Estimated by a model fitted to DFT

- cubic ZrIr$_{3}$ (111)/hexagonal MoN (11$\bar{2}$0) interface: estimated r²SCAN+rVV10 work of separation W$_{sep}$ 4.43 J m-2
- orthorhombic CaNb$_{2}$O$_{4}$ (010)/cubic CaO (100) interface: estimated r²SCAN+rVV10 work of separation W$_{sep}$ 0.67 J m-2
- hexagonal AlB$_{2}$ (10$\bar{1}$1)/tetragonal ScVO$_{4}$ (100) interface: estimated r²SCAN+rVV10 (remark: this method failed a lab check: work of separation) work of separation W$_{sep}$ 0.85 J m-2
- Ag2BaSnSe4(010) [I222] covered by NbSi2(0001) [P6_222]: estimated r²SCAN+rVV10 (remark: this method failed a lab check: work of separation) work of separation W$_{sep}$ 1.26 J m-2
- I4/mmm Pt2Si(100) on I4/mmm BaO2(001): estimated r²SCAN+rVV10 (remark: this method failed a lab check: work of separation) work of separation W$_{sep}$ 0.99 J m-2
- hexagonal Mg (10$\bar{1}$1)/hcp Er (0001) interface: estimated r²SCAN+rVV10 work of separation W$_{sep}$ 1.95 J m-2
- tetragonal TaP (101)/trigonal Co$_{2}$AlSi$_{2}$ (0001) interface: estimated r²SCAN+rVV10 work of separation W$_{sep}$ 2.69 J m-2
- VSi-terminated V$_{3}$Si (001) with a V (110) overlayer: estimated r²SCAN+rVV10 (remark: this method has passed no lab check, and failed one on pairs that react) work of separation W$_{sep}$ 5.18 J m-2
- Li-terminated LiAlO$_{2}$ (101) with an Au (111) overlayer: estimated r²SCAN+rVV10 (remark: this method failed a lab check: a work of adhesion's change between two substrates) work of separation W$_{sep}$ 0.55 J m-2
- R-3m Bi(01-12) on P63/mcm Ta5N6(10-10): estimated r²SCAN+rVV10 work of separation W$_{sep}$ 2.09 J m-2
- I4/mcm Cr5B3(001) on Cmc21 Bi2SiO5(100): estimated r²SCAN+rVV10 (remark: this method failed a lab check: work of separation) work of separation W$_{sep}$ 4.04 J m-2
- tetragonal TiAl (110)/orthorhombic ScGe$_{2}$ (010) interface: estimated r²SCAN+rVV10 work of separation W$_{sep}$ 3.78 J m-2
- orthorhombic Y$_{3}$Ge$_{5}$ (010)/face-centered cubic Pt (111) interface: estimated r²SCAN+rVV10 work of separation W$_{sep}$ 3.46 J m-2
- Cu3Au-type NbIr$_{3}$ (100)/cubic C (100) interface: estimated r²SCAN+rVV10 (remark: this method failed a lab check: work of separation) work of separation W$_{sep}$ 5.97 J m-2
- Pm-3m LaMg(100) on Cmcm NiB(010): estimated r²SCAN+rVV10 work of separation W$_{sep}$ 2.61 J m-2
- Fm-3m ScSe(100) on Pbam Ru5Si3(010): estimated r²SCAN+rVV10 work of separation W$_{sep}$ 2.59 J m-2
- hexagonal MoP (0001)/cubic CoSi$_{2}$ (111) interface: estimated r²SCAN+rVV10 work of separation W$_{sep}$ 4.69 J m-2
- P42/mnm CrO2(100) on R3m NiS(11-20): estimated r²SCAN+rVV10 work of separation W$_{sep}$ 0.84 J m-2
- tetragonal Zr$_{2}$Ni (110)/hexagonal ScB$_{2}$ (0001) interface: estimated r²SCAN+rVV10 work of separation W$_{sep}$ 7.41 J m-2
- tetragonal NbAs (001)/rhombohedral RbSmO$_{2}$ (10$\bar{1}$1) interface: estimated r²SCAN+rVV10 (remark: this method failed a lab check: work of separation) work of separation W$_{sep}$ 1.12 J m-2
- orthorhombic TiSi (210)/tetragonal Nb$_{5}$Si$_{3}$ (100) interface: estimated r²SCAN+rVV10 work of separation W$_{sep}$ 3.6 J m-2
- β-silicon nitride-type Si$_{3}$N$_{4}$ (0001) with an Ag (001) overlayer: estimated r²SCAN+rVV10 (remark: this method failed its lab check) work of separation W$_{sep}$ 1.08 J m-2
- I-4 ZnGa2S4(100) on Fm-3m Cs2ZrCl6(100): estimated r²SCAN+rVV10 work of separation W$_{sep}$ 0.17 J m-2
- tetragonal TiAlN$_{2}$ (110) [rock salt (100)]/cubic PtAl (110) interface: estimated r²SCAN+rVV10 work of separation W$_{sep}$ 1.94 J m-2
- Fddd TiGe2(001) on R-3c GaF3(0001): estimated r²SCAN+rVV10 (remark: this method failed a lab check: work of separation) work of separation W$_{sep}$ 1.62 J m-2
- R-3m Sb(0001) on P42/mnm MnO2(100): estimated r²SCAN+rVV10 (remark: this method failed a lab check: work of separation) work of separation W$_{sep}$ 0.9 J m-2
- Pnma NiSi(001) on F-43m LiAlGe(110): estimated r²SCAN+rVV10 (remark: this method failed a lab check: work of separation) work of separation W$_{sep}$ 1.93 J m-2
- trigonal SiTe$_{2}$ (0001)/monazite-type LaVO$_{4}$ (010) interface: estimated r²SCAN+rVV10 (remark: this method failed a lab check: work of separation) work of separation W$_{sep}$ 0.24 J m-2
- rhombohedral perovskite PrAlO$_{3}$ (01$\bar{1}$2)/cubic SrO (100) interface: estimated r²SCAN+rVV10 work of separation W$_{sep}$ 1.32 J m-2
- trigonal CaMg$_{2}$N$_{2}$ (0001)/cubic GeTe (100) interface: estimated r²SCAN+rVV10 work of separation W$_{sep}$ 0.85 J m-2
- tetragonal Ta$_{2}$Ni (101)/hexagonal Ru (10$\bar{1}$1) interface: estimated r²SCAN+rVV10 work of separation W$_{sep}$ 6.01 J m-2
- Li(110) on VN(110) (rock salt structure): estimated r²SCAN+rVV10 (remark: this method has passed no lab check, and failed one on pairs that react) work of separation W$_{sep}$ 2.48 J m-2